Machine-learning estimates, not calculations

{"formula": "cubic cuprous oxide", "sg": "Pn-3m", "case": "vanadium diffusing interstitially, cuprite, +3 charge state", "xc": "surrogate HSE06", "migration barrier [eV]": 0.66}